Surrogate-model predictions

crystalline InGaZnO4, with Ga and Zn ordered in rows, complex of substitutional hafnium on the indium sublattice and an indium atom occupying a zinc site / surrogate HSE06 / energy lowering upon pairing, Hf_In(+1) + In_Zn(+1) → Hf_In–In_Zn(+2): -0.21 eV
wurtzite ZnO (space group P63mc), Sn occupying one Zn site adjacent to substitutional S on the O site / ML-HSE06 (remark: shallow levels aren't counted) / transition level above valence band (+1/0): 2.46 eV
low quartz (SiO2), Li-on-Si substitution adjacent to the Na interstitial / estimated HSE06 / binding energy (positive if they attract) (between neutral defects): 7.51 eV
wurtzite AlN (space group P63mc), Ti substituting for Al and Sr at a site normally held by Al on neighbouring sites / ML-predicted HSE06 / binding energy (positive if they attract) (Fermi level at the valence band's top): -0.12 eV
Hf0.5Zr0.5O2 in hafnia's polar orthorhombic form, with Hf and Zr in alternate (001) planes, Cu atom occupying a Zr site paired with a Zn atom occupying a Zr site / ML-predicted HSE06 (remark: shallow levels aren't counted) / -2/-3 ionization level above the VBM: 1.71 eV
bixbyite In2O3, W on In's site next to interstitial Be / estimated HSE06 / neutral complex dissociation energy: -0.53 eV
rutile SnO2, Mn occupying one Sn site directly beside substitutional Fe on the Sn site / ML-HSE06 / fixed-charge binding energy for Fe_Sn(0) + Mn_Sn(-1) → Fe_Sn–Mn_Sn(-1): 0.22 eV
zinc-blende GaP, Zr substituting for Ga beside a Re atom occupying a Ga site / ML-estimated HSE06 / pair binding energy at total charge +2: -0.12 eV
2H-WS2 (space group P63/mmc), F on S's site next to P on S's site / ML-predicted HSE06 / charge-neutral pair binding energy: 1.18 eV
CdTe, 0 state of interstitial Nb, zinc-blende / ML-predicted HSE06 / migration energy: 0.94 eV
zircon, ZrSiO4, substitutional nitrogen on the oxygen sublattice paired with tantalum on the silicon site / ML-estimated HSE06 (remark: shallow levels aren't counted) / E_C − ε(+1/0): 4.65 eV
C (space group Fd-3m), F interstitial and the Mn interstitial on neighbouring sites / ML-estimated HSE06 / pair binding energy at total charge 0: 1.97 eV
rhombohedral LaAlO3 (space group R-3c), nearest-neighbor pair of interstitial Li and Mn replacing a La atom / ML-estimated HSE06 / binding energy associated with Mn_La(-1) + Li_i(+1) → Mn_La–Li_i(0): 0.63 eV
baddeleyite-type HfO2, complex of Ba at the Hf position and a vanadium interstitial / ML-hybrid DFT (HSE06) / binding energy (positive if bound) for Ba_Hf′′ + vanadium_i′ ⇌ (Ba_Hf–vanadium_i)′′′: 0.04 eV
monoclinic ZrO2, substitutional Ba on the Zr site adjacent to an extra Li atom between lattice sites / surrogate HSE06 / binding energy of the complex formed via Ba_Zr(0) + Li_i(+1) → Ba_Zr–Li_i(+1): 0.39 eV
fluorite CaF2, complex of N at a F site and an extra, interstitial Cl atom / estimated HSE06 (remark: shallow levels aren't counted) / transition level above valence band (+1/0): 3.25 eV
θ-Al2O3, Se at an O site beside Hf at an Al site / estimated HSE06 / binding energy at E_F = mid-gap: 0.02 eV
litharge-type SnO, Mg(i) with charge +2 / estimated r2SCAN / migration energy: 0.66 eV
InP, He on interstitial sites [0], zinc-blende / estimated HSE06 / energy barrier for diffusion (excluding formation): 0.86 eV
ZnTe (space group F-43m), Ga migration by the interstitial mechanism, zinc-blende, charge +3 / estimated r2SCAN / hopping barrier for long-range diffusion: 1.02 eV
4H-SiC (space group P63mc), Ge on Si's site next to K on C's site / ML-estimated HSE06 (remark: shallow levels aren't counted) / +1/0 thermodynamic level (from VBM): 1.38 eV
2H-WSe2, extra, interstitial Cu atom beside an Ag_W substitution / surrogate HSE06 / binding energy (Fermi level at the valence band's top): 0.2 eV
MgO (space group Fm-3m), C migration by the interstitial mechanism, rock-salt, charge +2 / ML-estimated r2SCAN / migration barrier: 2.22 eV
zinc-blende GaAs, nearest-neighbour pair of As at an interstitial site and the Hf-on-Ga substitution / estimated HSE06 (remark: shallow levels aren't counted) / transition level above valence band (+1/0): 0.45 eV